Al<sub>2</sub>Ga<sub>3</sub>RuO<sub>4</sub> (aluminum gallium ruthenium oxide) (Pmmm)
functional: ML-r²SCAN
DOS(E<sub>F</sub>): 0.132 per eV per atom

Mn<sub>3</sub>Ir<sub>4</sub>Sn intermetallic (I4/mmm)
functional: ML-r²SCAN
imaginary dielectric function ε<sub>2</sub> (interband only) at 0.5 eV: 44.6